- LaOF (Pnma), (100) surface, from the bulk band edges: ML-DFT-r2SCAN E_vac − E_VBM 5.83 eV
- tetragonal ScAuN (P4/nmm): ML-DFT-r2SCAN bare plasma frequency ω_pl 4.82 eV
- Ir(111)/monolayer HfSe2: ML-r2SCAN+rVV10 with HSE06 band edges (remark: this method failed a lab check) E_c − E_F at the interface 0.43 eV
- tetragonal HgBeTe2 (I-42d), F_{Te} defect, in the growth that favours it most: ML-r2SCAN+rVV10 with HSE06 band edges (remark: further charges may be stable) E_form (E_F at midgap) 1.94 eV
- SrCaHf2As4O16 (P-3), temperature: 300: ML-DFT-r2SCAN r2SCAN-BTE orientationally averaged lattice thermal conductivity at 300 K in the isotopically pure limit 1.33 W/m-K
- P4/nmm BaHfN2(001) on Pnma YScO3(001), fit 2: ML-r2SCAN+rVV10 (remark: this method failed a lab check) W_sep 0.79 J/m^2
- triclinic ZnIn2NiAg2F12 (P-1): ML-r2SCAN+U predicted E_gap 1.98 eV
- monoclinic Ca2La2O5 (P21/c), (001) slab: ML-DFT-r2SCAN E_vac − E_VBM 4.75 eV
- monoclinic Ba4CaTiNb2O12 (Cm), (010) slab, from the bulk band edges: ML-DFT-r2SCAN E_vac − E_VBM 5.91 eV
- Zr3WO9 (P21/c), O vacancy, in the growth that favours it most: ML-r2SCAN with HSE06 band edges (remark: further charges may be stable) E_form (E_F at midgap) -0.65 eV
- Tl(0001) on IrO2(110) (rutile structure): ML-r2SCAN+rVV10 (remark: this method failed a lab check) W_sep 1.92 J/m^2
- orthorhombic BaIn2Si4 (Cmc21), (010) slab: ML-DFT-r2SCAN surface energy γ 0.70 J/m^2